hexagonal yttrium nickel gallium selenide (Y3NiGaSe7) in P63, No. 173
functional: ML-r²SCAN+U
predicted band gap: 1.58 eV

Np3Cu2Ag5O15 in P63mc
functional: ML-r²SCAN+U
predicted band gap: 0.17 eV

cubic ZrSi5NiIr2 in Fd-3m, No. 227
functional: ML-revTPSS
formation energy: -0.67 eV per atom

orthorhombic rubidium cobalt palladium oxide (Rb2CoPdO4) in Amm2, No. 38
functional: ML-HSE06, on the structure from r²SCAN+U
electronic permittivity: 3.59

Pnma BeAl2O4(100) on Fm-3m NaBr(100)
functional: ML-r²SCAN+rVV10 with HSE06 band edges
valence offset (film less substrate): -0.21 eV

hexagonal FeSnSbRhF10 in P63, No. 173
functional: ML-r²SCAN+U
hole mass: 17.6 m_e

Zn4PtGa3 in P4/mmm
functional: ML-r2SCAN meta-GGA
formation energy: -0.12 eV per atom

trigonal ordered LaNi2In0.5Ga0.5 in P-3m1, No. 164
functional: ML-r2SCAN meta-GGA
shear modulus: 30.8 GPa

orthorhombic rubidium telluride (Rb2Te3) in Pnma, No. 62, substitutional Si on the Te site (Si_{Te})
functional: ML-DD-RSH-CAM
remark: further charges may be stable
transition level above valence band (+1/0): 0.43 eV

aluminum silicon oxynitride glass (Al0.84Si0.16O0.709N0.58)
functional: ML-r²SCAN+rVV10
remark: a learned potential made the glass
density: 3.08 g/cm³

trigonal ordered Ba0.5Sr0.5Ag5 in P-3m1, No. 164
functional: ML-r2SCAN meta-GGA
formation energy: -0.14 eV per atom

PrSF(001) contacted by tantalum(110)
functional: ML-r²SCAN+rVV10 with HSE06 band edges
remark: this method failed a lab check; 4f levels left out
electron barrier: -0.29 eV

Bi12TiO20 in I23
functional: ML-r2SCAN meta-GGA
static dielectric constant: 47.7

S0.72Ga0.11Ge0.1Si0.07 glass
functional: an ML model of a learned potential
density: 2.31 g/cm³

orthorhombic Zr4NbNiGe2C2 in Cmcm, No. 63, (010)-oriented surface
functional: ML-r2SCAN meta-GGA
work function: 4.36 eV

nickel(001) on a B-terminated aluminium diboride-structured hafnium diboride (0001) substrate
functional: ML-r²SCAN+rVV10
remark: this method failed a lab check
work of separation: 5.51 J/m²

monoclinic ordered Mg2ZnAl0.5In0.5As3 in Cc, No. 9, temperature: 300
functional: ML-r2SCAN meta-GGA
mean lattice thermal conductivity with one isotope of each element at 300 K by the Boltzmann equation in r2SCAN: 2.86 W/(m K)

cubic francium molybdenum fluoride (Fr3MoF6) in Fm-3m, No. 225
functional: ML-r²SCAN+U and HSE06
static dielectric constant: 7.6

cubic CsBaBiWO6 in F-43m, No. 216, (100)-oriented surface
functional: ML-r2SCAN meta-GGA
surface energy: 0.53 J/m²

tetragonal Sr-In-Ni-Sn compound Sr6In2Ni4Sn3 in P4/nmm, No. 129
functional: ML-r2SCAN meta-GGA
predicted band gap: 0.00 eV

Te0.38Ge0.29Ga0.2Si0.13 glass
functional: ML-r²SCAN+rVV10
remark: a learned potential made the glass
Young's modulus: 45.0 GPa

orthorhombic Sc-Ni-Al compound ScNiAl4 in Cmcm, No. 63, (001)-oriented surface
functional: ML-r2SCAN meta-GGA
surface energy: 1.58 J/m²

monoclinic KSm(SO4)2·H2O in P21/c, No. 14
functional: ML-r2SCAN meta-GGA
electron effective mass: 0.63 electron masses

P-4m2 InGaSb2(100) [zincblende (110)] on P-3m1 Nd2O2Se(01-11)
functional: ML-r²SCAN+rVV10
remark: this method failed a lab check
work of separation: 0.42 J/m²